Estimated by a model fitted to DFT

Calculations on a defect pair of a phosphorus-on-gallium substitution and an interstitial nitrogen atom (P(Ga)–N(i)) in monoclinic gallia with ML-HSE06 hybrid DFT (remark: shallow levels aren't counted) yield an ε(+1/−1) − E_v of 3.92 eV.

With ML-estimated HSE06 hybrid DFT, we obtain for a defect pair of a magnesium-on-titanium substitution and an interstitial lithium atom (Mg(Ti)–Li(i)) in anatase titanium(IV) oxide [I41/amd] (remark: shallow levels aren't counted) an ε(+2/+1) − E_v of 0.7 eV.

With estimated HSE06 hybrid DFT, we obtain for a defect pair of an interstitial hydrogen atom and an interstitial nickel atom (H(i)–Ni(i)) in CaF2 (calcium difluoride) [Fm-3m] (remark: shallow levels aren't counted) an ε(−1/−2) − E_v of 9.41 eV.

Calculations on Co on C's site next to Ga on C's site in 4H-SiC [P63mc] with ML-HSE06 hybrid DFT (remark: shallow levels aren't counted) yield an ε(+3/+2) − E_v of 0.12 eV.